Output of a DFT surrogate.

We ran ML-r2SCAN on Sc4Al18GaFeCo6 (F-43m) and found that its degree of spin polarisation at the Fermi energy is -12 %.
When orthorhombic Cu6SiB2 (Immm, No. 71) is calculated with ML-r2SCAN, the degree of spin polarisation at the Fermi energy is 0 %.
We ran ML-r2SCAN on monoclinic Ca2Mg3Cu2 (C2/m, No. 12) and found that its degree of spin polarisation at the Fermi energy is 1 %.
When cubic AgMn4PtS8 (F-43m, No. 216) is calculated with ML-r2SCAN, the degree of spin polarisation at the Fermi energy is 91 %.
We ran ML-r2SCAN on rhombohedral Ta4Nb3Mn6 (R-3m, No. 166) and found that its degree of spin polarisation at the Fermi energy is 6 %.
We ran ML-r2SCAN on Sc2CuHC (P4/mmm) and found that its degree of spin polarisation at the Fermi energy is 2 %.
We ran ML-r2SCAN on Al2Ni3IrSn4 (P-4m2) and found that its degree of spin polarisation at the Fermi energy is 3 %.
When orthorhombic MnFe3Cu15Ni5 (Cmmm, No. 65) is calculated with ML-r2SCAN, the degree of spin polarisation at the Fermi energy is -31 %.